Within ML-r2SCAN+rVV10, germanium hafnium titanium tantalum oxide glass (Ge₀.₂₈Hf₀.₂₇Ti₀.₂₃Ta₀.₂₂O₂.₁₁) (remark: a learned potential made the glass) is found to have a Young's modulus E of 95 GPa. Within an ML model of a dielectric-dependent hybrid with spin–orbit coupling, KTaO3/CaHf0.5Ti0.5O3 on SrTiO3(001) (remark: this method failed a lab check) is found to have a band offset VBM(first layer) − VBM(second layer) of -0.05 eV. The point defect Hᵢ in MgPSbSn (No. 9) was studied in ML-HSE06 (remark: further charges may be stable), where its (+1/0) charge transition level above the VBM equals 0.98 eV. Within ML-HSEsol, MgSnAs2 (I-42d) is found to have a predicted energy band gap of 1.28 eV. Within ML-r²SCAN, F₂La₂LiLuO₈Si₂ (No. 4) is found to have a static dielectric constant κ of 12.8. Al₅La₃O₁₂ garnet (at 300 K) was studied in ML-r²SCAN, where its lattice thermal conductivity κ_pure of isotopically pure material equals 8.1 W/(m·K). Within ML-r²SCAN, the (001) surface of SrPtPb2Si2O10 (P-421c) is found to have a specific surface energy of 0.85 J/m^2. The point defect Sb_{Sn} in Ag₂BeSe₄Sn (No. 121) (in the growth that favours it most) was studied in ML-r2SCAN+rVV10 with HSE06 band edges (remark: further charges may be stable), where its defect formation energy E^f for a mid-gap Fermi level equals 0.71 eV. Within ML-r2SCAN+rVV10, K6Sc2UBr15Cl (C2/c) is found to have a heat of formation of -1.96 eV/atom. Within ML-r2SCAN+rVV10, Si-C-F-B glass (26 at.% C, 14 at.% F and 7 at.% B, balance Si, density 1.902 g/cm³) (remark: a learned potential made the glass) is found to have an energy of formation of -0.11 eV/atom. Within ML-r²SCAN, MnHf7O16 (P1) (at 300 K) is found to have a lattice thermal conductivity κ_pure of isotopically pure material of 6.4 W/(m·K). a BCuHoSiTi(105) slab (No. 139) was studied in ML-r²SCAN, where its specific surface energy equals 1.87 J/m^2.